Surrogate-model predictions

We ran estimated r2SCAN+rVV10 on I4/mcm Fe2B(001) on P21/m HfSe3(10-1) (remark: this method failed a lab check: work of separation) and found that its ideal work of separation is 2.2 J/m2. We ran estimated r2SCAN+rVV10 on NbRh3(111) deposited on YB2(10-11) and found that its ideal work of separation is 3.9 J/m2. When CaCl2(110) deposited on Li2Te(111) is calculated with estimated r2SCAN+rVV10, the ideal work of separation is 0.3 J/m2. When Cr2AlC(0001) deposited on Ga2AsP(100) [zincblende (110)] is calculated with estimated r2SCAN+rVV10 (remark: this method failed a lab check: work of separation), the ideal work of separation is 3.1 J/m2. When Fd-3m YPt2(111) on I41/amd YSi2(103) is calculated with estimated r2SCAN+rVV10, the ideal work of separation is 3 J/m2. We ran estimated r2SCAN+rVV10 on Zr3AlN(001) deposited on RuP2(001) (remark: this method failed a lab check: work of separation) and found that its ideal work of separation is 3.5 J/m2. When LiCoO2(0001) deposited on hexagonal MoTe2(0001) is calculated with estimated r2SCAN+rVV10, the ideal work of separation is 0.5 J/m2. We ran estimated r2SCAN+rVV10 on TaB2(10-12) deposited on YMg(100) and found that its ideal work of separation is 3.4 J/m2. We ran estimated r2SCAN+rVV10 on F-43m CdS(110) on Fm-3m Ba2MgWO6(111) and found that its ideal work of separation is 0.9 J/m2. When In(001) deposited on InF3(11-20) is calculated with estimated r2SCAN+rVV10 (remark: this method failed a lab check: work of separation), the ideal work of separation is 0.6 J/m2. When CuTe(001) deposited on TiO(20-1) is calculated with estimated r2SCAN+rVV10, the ideal work of separation is 1.8 J/m2. We ran estimated r2SCAN+rVV10 on Ir2P(111) deposited on KN3(100) (remark: this method failed a lab check: work of separation) and found that its ideal work of separation is 0.9 J/m2. When Zr(10-11) deposited on K3Sb(0001) is calculated with estimated r2SCAN+rVV10 (remark: this method failed a lab check: work of separation), the ideal work of separation is 0.9 J/m2. When LuRh2(110) deposited on V8N(100) is calculated with estimated r2SCAN+rVV10, the ideal work of separation is 5.2 J/m2. When FeAs2(010) deposited on MgI2(0001) is calculated with estimated r2SCAN+rVV10, the ideal work of separation is 0.2 J/m2. We ran estimated r2SCAN+rVV10 on VN(100) deposited on AuZn(111) and found that its ideal work of separation is 1.4 J/m2.